Surrogate-model predictions

ML-estimated r2SCAN+rVV10 predicts that Lu(10-11) (P63/mmc)/MgTa2O6(100) (P42/mnm) (remark: this method failed a lab check: work of separation) has a work of separation of 2.37 J/m².

ML-estimated r2SCAN+rVV10 predicts that HfZrO4(001) (P21) [ferroelectric hafnia (100)]/Si2N2O(110) (Cmc21) has a work of separation of 2.78 J/m².

ML-estimated r2SCAN+rVV10 predicts that Ta2C(0001) (P-3m1)/CaZn2P2(0001) (P-3m1) (remark: this method failed a lab check: work of separation) has a work of separation of 2.62 J/m².

ML-estimated r2SCAN+rVV10 predicts that NdPt2(100) (Fd-3m)/Li2Te(110) (Fm-3m) (remark: this method failed a lab check: work of separation) has a work of separation of 1.2 J/m².

ML-estimated r2SCAN+rVV10 gives TiSe2(0001) (P-3m1)/YAg(111) (Pm-3m) a work of separation of 2.04 J/m².

ML-estimated r2SCAN+rVV10 predicts that P4/nmm BiOBr(001) on F-43m ZnS(100) has a work of separation of 0.34 J/m².

ML-estimated r2SCAN+rVV10 predicts that P63/mmc Nb2AlC(0001) on Im-3m Na(110) has a work of separation of 1.46 J/m².

ML-estimated r2SCAN+rVV10 predicts that Cu(100) (Fm-3m)/CsCl(110) (Pm-3m) (remark: this method failed a lab check: work of separation) has a work of separation of 0.44 J/m².

ML-estimated r2SCAN+rVV10 gives LaZn5(11-21) (P6/mmm)/Ru(10-10) (P63/mmc) a work of separation of 3.82 J/m².

ML-estimated r2SCAN+rVV10 gives ZrS3(001) (P21/m)/V2MoO8(010) (Cmm2) a work of separation of 0.26 J/m².

ML-estimated r2SCAN+rVV10 predicts that Imm2 Cu2SnTe3(121) on P4/mmm FePt(101) has a work of separation of 1.95 J/m².

ML-estimated r2SCAN+rVV10 predicts that Pd2Si(11-21) (P-62m)/La4Ti3O12(01-12) (R-3) (remark: this method failed a lab check: work of separation) has a work of separation of 1.35 J/m².

ML-estimated r2SCAN+rVV10 gives Im-3m Ta(100) on Pnma SrGd2O4(001) (remark: this method failed a lab check: work of separation) a work of separation of 2.72 J/m².

ML-estimated r2SCAN+rVV10 gives SmRh(100) (Pm-3m)/InN(10-10) (P63mc) (remark: this method failed a lab check: work of separation) a work of separation of 3.03 J/m².

ML-estimated r2SCAN+rVV10 gives SrPd2(100) (Fd-3m)/Bi2TeO5(100) (Aem2) (remark: this method failed a lab check: work of separation) a work of separation of 1.26 J/m².

ML-estimated r2SCAN+rVV10 gives Cu(100) (Fm-3m)/SnO(001) (P4/nmm) (remark: this method failed a lab check: work of separation) a work of separation of 1.3 J/m².